Surrogate-model predictions

- P213 RhSi(110) on R-3m CuInO2(01-12): surrogate r²SCAN+rVV10 (remark: this method failed a lab check: work of separation) work of separation 1.46 J/m²
- cubic GeTe(100) on top of half-Heusler VFeSb(110): surrogate r²SCAN+rVV10 work of separation 1.73 J/m²
- hexagonal TaB2(10-11) on top of NiAs-type RhTe(10-11): surrogate r²SCAN+rVV10 work of separation 2.51 J/m²
- hexagonal Mg(0001) on top of tetragonal TiAl3(001): surrogate r²SCAN+rVV10 work of separation 2.21 J/m²
- tetragonal Ta2B(001) on top of bcc Li(100): surrogate r²SCAN+rVV10 work of separation 2.1 J/m²
- tetragonal CuAu(110) on top of cubic ZnSe(110): surrogate r²SCAN+rVV10 (remark: this method failed a lab check: work of separation) work of separation 0.99 J/m²
- P21/m ZrS3(001) on Fm-3m Rb2PbCl6(110): surrogate r²SCAN+rVV10 work of separation 0.19 J/m²
- L12 ScRh3(100) on top of L12 VIr3(111): surrogate r²SCAN+rVV10 work of separation 4.95 J/m²